Properties predicted by machine learning for possibly hypothetical materials (not simulated directly).

We ran ML-r2SCAN on amorphous Ge29Sb9Se62 (remark: a learned potential made the glass) and found that its low-frequency dielectric constant is 13.
When Zr–La–O–N glass (32 at.% Zr, 2.8 at.% La, 59.4 at.% O and 5.9 at.% N) is calculated with ML-r2SCAN (remark: a learned potential made the glass), the low-frequency dielectric constant is 25.
When amorphous Zr70Nb28Ge2 oxide is calculated with ML-r2SCAN (remark: a learned potential made the glass), the low-frequency dielectric constant is 24.
We ran ML-r2SCAN on amorphous Ba65Co19Ta16 oxide (remark: a learned potential made the glass) and found that its low-frequency dielectric constant is 15.
When P23.6Zn8.7O67.7 glass is calculated with ML-r2SCAN (remark: a learned potential made the glass), the low-frequency dielectric constant is 5.8.
When P18.78Nb8.82W0.85O71.55 glass is calculated with ML-r2SCAN (remark: a learned potential made the glass), the low-frequency dielectric constant is 10.
When amorphous Si50Zr50 oxynitride with 50% N is calculated with ML-r2SCAN (remark: a learned potential made the glass), the low-frequency dielectric constant is 16.
We ran ML-r2SCAN on Sn17.5Ti12.7Y2.1Zn2.1O65.6 glass (remark: a learned potential made the glass) and found that its low-frequency dielectric constant is 18.
When amorphous Ga76Si15Ag4Zn5 oxide is calculated with ML-r2SCAN (remark: a learned potential made the glass), the low-frequency dielectric constant is 10.
We ran ML-r2SCAN on Ti15.8Y12.9Al8.1O63.2 glass (remark: a learned potential made the glass) and found that its low-frequency dielectric constant is 20.
We ran ML-r2SCAN on Mg27.7Hf12.8Si2.1O57.4 glass (remark: a learned potential made the glass) and found that its low-frequency dielectric constant is 13.
We ran ML-r2SCAN on amorphous Zn65Ti35 oxide (remark: a learned potential made the glass) and found that its low-frequency dielectric constant is 19.
When GeTeS glass (atomic ratio Ge:Te:S = 31:18:51) is calculated with ML-r2SCAN (remark: a learned potential made the glass), the low-frequency dielectric constant is 9.
When Zr12.8Si10.8Ge8.1B2O66.3 glass is calculated with ML-r2SCAN (remark: a learned potential made the glass), the low-frequency dielectric constant is 9.
We ran ML-r2SCAN on amorphous Pb69Ga23Sn8 oxide (remark: a learned potential made the glass) and found that its low-frequency dielectric constant is 18.
When Ta27.95Lu0.86O71.18 glass is calculated with ML-r2SCAN (remark: a learned potential made the glass), the low-frequency dielectric constant is 19.
We ran ML-r2SCAN on Si–Hf–Y–O–N glass (22.5 at.% Si, 12.4 at.% Hf, 1.5 at.% Y, 47.1 at.% O and 16.6 at.% N) (remark: a learned potential made the glass) and found that its low-frequency dielectric constant is 10.
We ran ML-r2SCAN on La14.4Al14Y11.6O60 glass (remark: a learned potential made the glass) and found that its low-frequency dielectric constant is 18.
We ran ML-r2SCAN on Zn19.5Al10Sn7.5Si4.6O58.5 glass (remark: a learned potential made the glass) and found that its low-frequency dielectric constant is 11.
We ran ML-r2SCAN on Hf19.6Si9.5Nb3.6O67.3 glass (remark: a learned potential made the glass) and found that its low-frequency dielectric constant is 13.
We ran ML-r2SCAN on amorphous Al75La12Ta8Ti5 oxide (remark: a learned potential made the glass) and found that its low-frequency dielectric constant is 12.
We ran ML-r2SCAN on amorphous Hf52Y29Zr19 oxide (remark: a learned potential made the glass) and found that its low-frequency dielectric constant is 20.
When amorphous Si85Al12Fe3 oxynitride with 22% N is calculated with ML-r2SCAN (remark: a learned potential made the glass), the low-frequency dielectric constant is 5.3.
We ran ML-r2SCAN on Ti23Si10.3O66.7 glass (remark: a learned potential made the glass) and found that its low-frequency dielectric constant is 15.
When a-SiO$_{2}$–Al$_{2}$O$_{3}$–TiO$_{2}$ (86.2 mol% SiO$_{2}$, 6.4 mol% Al$_{2}$O$_{3}$, 7.4 mol% TiO$_{2}$) is calculated with ML-r2SCAN (remark: a learned potential made the glass), the low-frequency dielectric constant is 4.4.
We ran ML-r2SCAN on amorphous Zn33Ti30Ta26Al11 oxide (remark: a learned potential made the glass) and found that its low-frequency dielectric constant is 19.
We ran ML-r2SCAN on SiCN:H glass (18 at.% Si, 13 at.% C, 28 at.% N and 41 at.% H, 1.831 g/cm3) (remark: a learned potential made the glass) and found that its low-frequency dielectric constant is 4.8.
When GeSiSbSe glass (atomic ratio Ge:Si:Sb:Se = 12:6:24:58) is calculated with ML-r2SCAN (remark: a learned potential made the glass), the low-frequency dielectric constant is 17.
We ran ML-r2SCAN on In28Si6Zn6O60 glass (remark: a learned potential made the glass) and found that its low-frequency dielectric constant is 14.
We ran ML-r2SCAN on B20.4K10.2Si8.1Al3.8O57.5 glass (remark: a learned potential made the glass) and found that its low-frequency dielectric constant is 5.2.
We ran ML-r2SCAN on amorphous Si84Y16 oxynitride with 65% N (remark: a learned potential made the glass) and found that its low-frequency dielectric constant is 9.
When TiSiH glass (atomic ratio Ti:Si:H = 9:69:22, 2.564 g/cm3) is calculated with ML-r2SCAN (remark: a learned potential made the glass), the low-frequency dielectric constant is 18.